formula	symmetry	theory	enthalpy of formation [eV/atom]
YSc2Ag2	Cmcm	ML-r²SCAN	-0.19
C24H23NO5S	No. 1	ML-r²SCAN+rVV10	-0.17